Estimated by a model fitted to DFT

HgIn(01$\bar{1}$2)/PbTi$_3$O$_7$(001) interface; ML-predicted r2SCAN+rVV10 (remark: this method failed a lab check: work of separation); work of separation: 0.7 J/m²
NbTe$_2$(20$\bar{1}$)/Sc$_3$InN(111) interface; ML-predicted r2SCAN+rVV10; work of separation: 1.7 J/m²